ML estimates for possibly hypothetical materials (not simulated directly).

## hexagonal manganese arsenide (10-10)/orthorhombic calcium zirconate (010) interface
ML-r2SCAN+rVV10 results
remark: this method failed a lab check
work of separation: 0.82 J/m2

## fcc copper(100)/M'-GdTaO$_{4}$(001) interface
ML-r2SCAN+rVV10 results
remark: this method failed a lab check
work of separation: 0.95 J/m2

## rhombohedral yttrium oxyfluoride (0001)/rhombohedral NaTmS$_{2}$(0001) interface
ML-r2SCAN+rVV10 results
remark: this method failed a lab check
work of separation: 0.37 J/m2

## fcc silver(111)/orthorhombic AlGaN$_{2}$(100) [wurtzite (11-20)] interface
ML-r2SCAN+rVV10 results
remark: this method failed a lab check
work of separation: 1.33 J/m2

## tetragonal tantalum dioxide (100)/silicon carbide (110) (F-43m) interface
ML-r2SCAN+rVV10 results
remark: this method failed a lab check
work of separation: 2.62 J/m2

## monoclinic Co$_{2}$Al$_{9}$(101)/tetragonal tin dioxide (110) interface
ML-r2SCAN+rVV10 results
remark: this method failed a lab check
work of separation: 2.39 J/m2

## R32 Ni3Se2(10-11) on P4/mmm MnAl(001)
ML-r2SCAN+rVV10 results
remark: this method failed a lab check
work of separation: 2.50 J/m2

## Fm-3m HfN(100) on F-43m GaP(110)
ML-r2SCAN+rVV10 results
remark: this method failed a lab check
work of separation: 1.62 J/m2

## α-Ti$_{3}$AlC$_{2}$(0001)/orthorhombic antimony selenide (100) interface
ML-r2SCAN+rVV10 results
remark: this method failed a lab check
work of separation: 3.35 J/m2

## orthorhombic molybdenum trioxide (100)/orthorhombic Te$_{2}$SO$_{7}$(010) interface
ML-r2SCAN+rVV10 results
remark: this method failed a lab check
work of separation: 0.12 J/m2

## trigonal tin disulfide (0001)/rhombohedral potassium lutetium sulfide (10-14) interface
ML-r2SCAN+rVV10 results
remark: this method failed a lab check
work of separation: 0.31 J/m2

## TiSi2-type RuAl$_{2}$(111)/cubic yttrium nitride (100) interface
ML-r2SCAN+rVV10 results
remark: this method failed a lab check
work of separation: 1.81 J/m2

## cubic SrPd$_{2}$(100)/cubic tin telluride (110) interface
ML-r2SCAN+rVV10 results
remark: this method failed a lab check
work of separation: 1.65 J/m2

## rhombohedral potassium lutetium sulfide (0001)/hexagonal molybdenum ditelluride (0001) interface
ML-r2SCAN+rVV10 results
remark: this method failed a lab check
work of separation: 0.24 J/m2

## cubic cobalt disilicide (110)/cubic Nb$_{3}$Pt(100) interface
ML-r2SCAN+rVV10 results
remark: this method failed a lab check
work of separation: 4.19 J/m2

## I4/mmm Ca4P2O(001) on F-43m AlP(110)
ML-r2SCAN+rVV10 results
remark: this method failed a lab check
work of separation: 0.77 J/m2